Learned estimates of DFT results for known or invented materials.

Crystal & Symmetry & System & Theory & Remark & Result \\
\hline
NbTaZrON₄ & Cmc2₁, orthorhombic & - & ML-HSE06 & - & low-frequency dielectric constant 33.0 \\
non-crystalline In₁₅Ge₆Sb₇₉ (at.%) & - & - & ML-r²SCAN & a learned potential made the glass & ε(0) 34.2 \\
amorphous Nb65B21W7Zr7 oxide & - & - & ML-r²SCAN+rVV10 & a learned potential made the glass & tensile modulus 59 GPa \\
Fe₂BaSe₄ & I4/m, tetragonal & interchange of one Fe atom and one Se atom, charge: 0 & ML-r²SCAN+rVV10 & - & energy required to interchange two atoms on nearby lattice sites 4.98 eV \\
PbLi₂SiO₄ & I4̄2m, tetragonal & O vacancy & ML-r²SCAN with HSE06 band edges & further charges may be stable & transition level ε(1+/0) measured from the VBM 2.39 eV \\
RuAl(110) coating on TiO2-terminated SrTiO₃(001) (cubic perovskite type) & - & - & ML-r²SCAN+rVV10 & this method failed a lab check & work of interfacial separation per unit area 1.71 J m-2 \\
Sc₂CdS₄ & P3̄m1, trigonal & (0001) face & ML-r²SCAN+rVV10 & - & valence band maximum below the vacuum level 6.82 eV \\
platinum tribromide (PtBr₃) & R3̄, rhombohedral & - & ML-r²SCAN+rVV10 & - & predicted E_gap 1.02 eV \\
Mg₃SO₂ & Cc, monoclinic & neutral S vacancy, S-rich chemical potentials & ML-r²SCAN+rVV10 & - & formation energy 5.18 eV \\
non-crystalline Ge₄₃Sb₃₂Te₂₅ (at.%) & - & - & ML-r²SCAN & a learned potential made the glass & ε(0) 35.1 \\
non-crystalline Si₀.₇₆Sr₀.₂₄O₁.₀₇₁N₀.₄₅₉ & - & - & ML-HSE06 & a learned potential made the glass & predicted bandgap with tail states 4.34 eV \\
non-crystalline Ga₁₆Si₅Se₁₇S₆₂ (at.%) & - & - & ML-HSE06 & a learned potential made the glass & predicted band gap excluding tail states 2.24 eV \\
non-crystalline As₃₅Sb₁₉Se₄₆ (at.%) & - & - & ML-r²SCAN+D3 & a learned potential made the glass & predicted band gap excluding tail states 1.47 eV \\
barium neodymium niobate (Ba₂NdNbO₆) & P1, triclinic & - & ML-r²SCAN & - & ΔEf -3.30 eV per atom \\
monolayer MoSSe (Se side down) on Tl(10-10) & - & - & ML-r²SCAN+rVV10 with HSE06 band edges & this method failed a lab check & Ec − EF at the interface 0.49 eV \\
Sn₂BaGeSe₄ & P2/m, monoclinic & - & ML-r²SCAN+rVV10 & - & mh* 0.181 m0 \\